Machine-learning estimates, not calculations

* C2/c Cu6Sn5(100) on Fm-3m Al(110): ML-estimated r²SCAN+rVV10 interfacial work of separation 1.62 J/m²
* tetragonal AlInAs2(100) [zincblende (110)]/tetragonal Th2N2Te(103) junction: ML-estimated r²SCAN+rVV10 interfacial work of separation 0.91 J/m²
* cubic CsPbCl3(100)/orthorhombic FeP2(101) junction: ML-estimated r²SCAN+rVV10 interfacial work of separation 0.64 J/m²
* cubic YAg(111)/trigonal SrMg2As2(0001) junction: ML-estimated r²SCAN+rVV10 (remark: this method failed a lab check: work of separation) interfacial work of separation 1.44 J/m²
* hexagonal NbGe2(10-10)/trigonal SnSe2(0001) junction: ML-estimated r²SCAN+rVV10 (remark: this method failed a lab check: work of separation) interfacial work of separation 1.4 J/m²
* I-42d ZnSiAs2(100) on Cmcm InVO4(011): ML-estimated r²SCAN+rVV10 interfacial work of separation 1.32 J/m²
* P42/mnm MoO2(101) on Fd-3m HfMo2(110): ML-estimated r²SCAN+rVV10 interfacial work of separation 4.1 J/m²
* hexagonal WC(10-10)/cubic Ir2P(100) junction: ML-estimated r²SCAN+rVV10 interfacial work of separation 6.36 J/m²
* cubic TbMg(110)/TiO2(101) (I41/amd) junction: ML-estimated r²SCAN+rVV10 (remark: this method failed a lab check: work of separation) interfacial work of separation 2.44 J/m²
* Pbcn W2C(010) on Fm-3m PtSn2(111): ML-estimated r²SCAN+rVV10 interfacial work of separation 2.62 J/m²
* P63mc MoN(10-11) on P4/mmm TaRu(111): ML-estimated r²SCAN+rVV10 interfacial work of separation 4.05 J/m²
* orthorhombic BaPd(111)/hexagonal Lu(0001) junction: ML-estimated r²SCAN+rVV10 interfacial work of separation 2.12 J/m²
* cubic Cu(110)/cubic Nb3Al2C(110) junction: ML-estimated r²SCAN+rVV10 interfacial work of separation 3.51 J/m²
* tetragonal Ti5Si4(001)/cubic V3Ge(100) junction: ML-estimated r²SCAN+rVV10 interfacial work of separation 4.61 J/m²
* ZnO(10−10) with a Mg(0001) overlayer: ML-estimated r²SCAN+rVV10 (remark: this method failed a lab check: a work of adhesion's change between two substrates) interfacial work of separation 1.35 J/m²
* hexagonal Ru7B3(0001)/cubic C(111) junction: ML-estimated r²SCAN+rVV10 (remark: this method failed a lab check: work of separation) interfacial work of separation 6 J/m²
* monoclinic GdTaO4(001)/orthorhombic NaMgF3(001) junction: ML-estimated r²SCAN+rVV10 interfacial work of separation 1.27 J/m²
* hexagonal Hf(0001)/cubic LaRu2(100) junction: ML-estimated r²SCAN+rVV10 interfacial work of separation 4.15 J/m²
* F-43m AlAs(110) on P42/nmc ZrO2(101): ML-estimated r²SCAN+rVV10 interfacial work of separation 1.12 J/m²
* cubic NiAl(110)/tetragonal Nb5Se4(110) junction: ML-estimated r²SCAN+rVV10 interfacial work of separation 1.52 J/m²
* P-6m2 ZrTe(10-11) on F-43m AlSb(110): ML-estimated r²SCAN+rVV10 (remark: this method failed a lab check: work of separation) interfacial work of separation 1.43 J/m²
* hexagonal NiSb(0001)/cubic ErMg(111) junction: ML-estimated r²SCAN+rVV10 interfacial work of separation 3.23 J/m²
* Pnma GdAlO3(110) on Fd-3m C(111): ML-estimated r²SCAN+rVV10 interfacial work of separation 1.25 J/m²
* P42/mbc SeO2(100) on I4/mmm Ba4Sb2O(001): ML-estimated r²SCAN+rVV10 interfacial work of separation 0.77 J/m²
* hexagonal Tm(0001)/cubic YPtSb(110) junction: ML-estimated r²SCAN+rVV10 (remark: this method failed a lab check: work of separation) interfacial work of separation 2.57 J/m²
* tetragonal Pt2Si(101)/cubic CeO2(110) junction: ML-estimated r²SCAN+rVV10 (remark: this method failed a lab check: work of separation) interfacial work of separation 1.1 J/m²
* tetragonal Ta3B2(111)/rhombohedral NiS(02-21) junction: ML-estimated r²SCAN+rVV10 interfacial work of separation 3.82 J/m²
* Fm-3m Pd(100) on I-42d AgAlS2(103): ML-estimated r²SCAN+rVV10 (remark: this method failed a lab check: work of separation) interfacial work of separation 2.23 J/m²
* I4/m Ga2Te5(101) on I4/mmm K2MgH4(001): ML-estimated r²SCAN+rVV10 interfacial work of separation 0.32 J/m²
* hexagonal Ta2GaC(0001)/cubic LaRh2(111) junction: ML-estimated r²SCAN+rVV10 interfacial work of separation 3.55 J/m²
* trigonal ThCu2P2(0001)/monoclinic LaNbO4(22-1) junction: ML-estimated r²SCAN+rVV10 interfacial work of separation 0.84 J/m²
* orthorhombic ZrSi(001)/orthorhombic BiTaO4(010) junction: ML-estimated r²SCAN+rVV10 (remark: this method failed a lab check: work of separation) interfacial work of separation 1.63 J/m²